Estimates from a network trained on simulations for possibly hypothetical materials (not simulated directly).

Task: estimate the ML-r²SCAN result for amorphous Co₀.₅₆Zr₀.₀₆B₀.₃₈ alloy (remark: a learned potential made the glass).
Answer: mean coordination number 11

Task: estimate the ML-r²SCAN result for MoRbF₄ (space group I4/mcm).
Answer: CB1–CB2 separation within the CBM spin channel 0.4 eV

Q: What does ML-r²SCAN give for PdPtRuNb (space group I-4m2)?
A: The interband contribution to ε_2 at 1 eV is 46.

Q: What does ML-r²SCAN give for Ti₄LaN₅ (space group Immm)?
A: The solar absorptivity of the opaque material is 42 %.

Task: estimate the ML-r2SCAN+rVV10 with HSE06 band edges result for P31c Si3N4(10-10) on Cm AlGa3N4(010) [wurtzite (11-20)].
Answer: conduction band offset of Si₃N₄ with respect to AlGa₃N₄ 2.8 eV

Q: What does ML-r²SCAN give for CuAg₅ (space group Amm2)?
A: The ρλ along the most favorable axis is 8 ×10⁻¹⁶ Ω m².

Q: What does ML-r2SCAN, of the electrons alone, at long wavelengths give for NaSr4Y2B8O18IBr2 (space group P42nm)?
A: The refractive index is 1.7.

Task: estimate the ML-r2SCAN+rVV10 result for C₄H₆AgN₃S₅ (space group P-1).
Answer: ∂E_g/∂p -70 meV/GPa

Q: What does ML-r²SCAN give for Mg2Ni3IrAs4 (space group P-4m2)?
A: The daylight transmission at 10 nm thickness is 33 %.

Task: estimate the ML-r2SCAN+rVV10 result for Mg₃Sr₂S₅ (space group Pmn2₁) (evaluated at temperature T = 300 K).
Answer: volumetric heat capacity at constant volume 1.6 MJ/(m³ K)

Q: What does ML-r²SCAN give for AuNbTiZrN (space group P4/mmm)?
A: The avg. Im ε_inter for λ from 800 to 2500 nm is 32.

Task: estimate the ML-r²SCAN result for ScGd₇O₁₂ (space group I2₁2₁2₁).
Answer: elastic stiffness C12 113 GPa

Task: estimate the ML-r²SCAN result for In₄NbY₂Ge₃ (space group P-4m2).
Answer: Young's modulus 64 GPa

Task: estimate the ML-r²SCAN result for Hf4Si2Pb3O15 (space group P21).
Answer: total integrated IR intensity 24897 km/mol

Q: What does ML-r²SCAN give for PtZrTa₂ (space group P4₂/mmc)?
A: The A_U is 0.7.

Task: estimate the ML-r2SCAN+rVV10 result for Au₃Zn₃Mg (space group P6₃/m).
Answer: reflectance trough wavelength 515 nm

Task: estimate the ML-r²SCAN result for La₉Cr₂Ge₄W₆ (space group Pca2₁).
Answer: root-mean-square Fermi velocity 1.9 ×10⁵ m/s

Q: What does ML-r²SCAN give for AgYBaSe₃ (space group Pnma)?
A: The Young's modulus is 65 GPa.

Q: What does ML-r2SCAN+rVV10 give for a-As₀.₇C₀.₃ (2.223 g/cc) (remark: a learned potential made the glass; the potential biases the coordination)?
A: The mean coordination number is 3.

Task: estimate the ML-r2SCAN + spin-orbit coupling result for CaY2OTe3 (space group Imm2).
Answer: spin-splitting coefficient α_VB 0.150 eV Å

Q: What does ML-r²SCAN give for Rh₁₁Pt₃Pd₆V₁₃Ca₂ (space group Fmmm)?
A: The reflectance at 650 nm is 62 %.

Q: What does ML-r²SCAN give for CuAl₈Sc₂Si (space group P4₂/mmc)?
A: The vibrational Helmholtz free energy at 1000 K is -295 meV atom⁻¹.

Task: estimate the ML-r2SCAN+U shifted to the HSE06 gap result for Fe₆Mn₄Si₅O₂₅ (space group P1).
Answer: predicted energy difference ΔE (absorption onset minus band gap) 0.15 eV

Q: What does ML-r²SCAN give for Mg₃SeO₅ (space group R3m)?
A: The effective mass of electrons in the (001) plane is 1.1 m_0.

Task: estimate the ML-r²SCAN result for Cu₂Rh₄FeY (space group P4/mmm).
Answer: unscreened Drude plasma energy 3.7 eV

Task: estimate the ML-r²SCAN result for Sc₈PTe₃Se₃ (space group R-3m).
Answer: lowest unscreened intraband plasma energy over electric-field directions 1.5 eV

Task: estimate the ML-r²SCAN result for Ir₁₆ZnBa₇O₄₈ (space group P31m).
Answer: Young's modulus 96 GPa

Task: estimate the ML-r²SCAN result for PtAu5In (space group I-4m2).
Answer: elastic stiffness C66 36 GPa

Q: What does ML-r²SCAN give for InPd₄Sc₂Si₃ (space group P-4m2)?
A: The ρλ along the most favorable axis is 12 ×10⁻¹⁶ Ω m².

Task: estimate the ML-r²SCAN result for Ca₂Si₅N₈ (space group Cc).
Answer: e⁻ polaron binding energy 127 meV

Q: What does ML-r2SCAN+U and HSE06 give for Fe₂GeSe₅ (space group P-1)?
A: The wavenumber ν̃ of the most intense IR line is 243 cm^-1.

Q: What does ML-r²SCAN give for Na₂CoC₂O₆ (space group P-1)?
A: The VB1–VB2 splitting in the spin channel of the VBM is 0.13 eV.